Q: What does ML-r2SCAN+rVV10 with HSE06 band edges give for the monoclinic HfS3(001)/BSbO4(100) (I-4) interface?
A: The VBM of HfS3 relative to BSbO4 is 3.82 eV.

Q: What does an ML model of a dielectric-dependent hybrid + spin-orbit coupling give for the junction between La0.5Y0.5Al0.5Ga0.5O3 and BiScO3 (substrate: PrScO3(001)) (remark: this method failed a lab check)?
A: The CBM of BiScO3 relative to La0.5Y0.5Al0.5Ga0.5O3 is -1.88 eV.

Task: estimate the ML-r2SCAN with HSE06's shift result for Ga36Te53Se11 glass (remark: a learned potential made the glass; this method failed a lab check).
Answer: predicted Tauc band gap 0.96 eV

Q: What does ML-r2SCAN give for a (211) slab of tetragonal CoNi2Rh2 (space group #83)?
A: The surface energy σ is 2.17 J/m².

Q: What does ML-r2SCAN with hybrid band edges give for the GaN–a-Hf0.8Tb0.2O1.63N0.18 interface (remark: a learned potential made the glass; this method failed a lab check; 4f levels left out)?
A: The conduction band discontinuity (Hf0.8Tb0.2O1.63N0.18 minus GaN) is 1.58 eV.

Task: estimate the ML-r2SCAN+rVV10 with HSE06 band edges result for a cubic CoAl(100) contact to cubic NaBr(100) (remark: this method failed a lab check).
Answer: n-SBH 0.99 eV

Task: estimate the ML-r2SCAN result for monoclinic Gd4HfGe5O18 (space group #13) (absolute temperature 300 K).
Answer: isotope-pure lattice thermal conductivity (LTC) 2.43 W/(m·K)

Task: estimate the ML-r2SCAN with HSE06's shift result for (Ta2O5)0.667(HfO2)0.2(SiO2)0.133 glass (remark: a learned potential made the glass; this method failed a lab check).
Answer: predicted Tauc band gap 4.76 eV

Task: estimate the ML-r2SCAN result for the crystalline NiW–a-ZrO2 interface (remark: a learned potential made the glass).
Answer: work per unit area to separate the interface without relaxation 3.09 J/m²

Q: What does ML-r2SCAN+rVV10 give for neutral V_Bi in tetragonal Ba2RhPt3Bi4 (space group #115) (at the Bi-rich extreme)?
A: The ΔEf is 1.43 eV.

Q: What does ML-r2SCAN+rVV10 give for neutral V_S in orthorhombic TlLa2CuS4 (space group #63) (at the S-rich extreme)?
A: The ΔEf is 3.92 eV.

Q: What does ML-r2SCAN give for a (11-2) slab of monoclinic SrSiP2 (space group #15)?
A: The surface energy σ is 0.65 J/m².

Q: What does ML-r2SCAN give for CdSe(000-1) covered by HfRh?
A: The interface energy E_int is -0.05 J/m².

Q: What does ML-r2SCAN+U give for orthorhombic Li2Mn4B3SeO14 (space group #41)?
A: The electron effective mass m* is 2.39 m₀.

Task: estimate the ML-HSE06 result for monoclinic dicesium oxalate (Cs2C2O4) (space group #14).
Answer: electronic contribution to the dielectric constant 2.40

Task: estimate the ML-r2SCAN with HSE06 band edges result for Si(100) covered by HfRh3 (remark: this method failed a lab check).
Answer: n-SBH 0.56 eV

Q: What does ML-r2SCAN+rVV10 give for amorphous Ta65Hf35 oxynitride with 13% N (remark: a learned potential made the glass)?
A: The Young's modulus E is 124 GPa.

Q: What does ML-r2SCAN with HSE06 band edges give for SiGe(100) covered by LaZn (remark: this method failed a lab check)?
A: The n-SBH is 0.33 eV.

Q: What does ML-r2SCAN+rVV10 give for trigonal MgAl4Se2 (space group #164)?
A: The elastic shear modulus is 21.1 GPa.

Task: estimate the ML-r2SCAN+rVV10 result for Ir(111) deposited on SiC(11−20) (4H type) (remark: this method failed a lab check).
Answer: work of separation (WoS) 3.59 J/m²

Q: What does ML-HSE06 give for Ni on Mg's site in Mg2BrCl3 (space group R-3m) (remark: further charges may be stable)?
A: The donor level (+/0) above Ev is 0.37 eV.

Task: estimate the ML-HSE06, on the structure from r2SCAN+rVV10 result for tetragonal Sr2InMoO6 (space group #139).
Answer: electronic contribution to the dielectric constant 4.44

Task: estimate the ML-r2SCAN+rVV10 result for (GeO2)0.82(SiO2)0.18 glass (remark: a learned potential made the glass).
Answer: Young's modulus E 46.6 GPa

Task: estimate the ML-r2SCAN result for rhombohedral K7Nd7YPSe17 (space group #166).
Answer: ε_elec from r2SCAN 5.67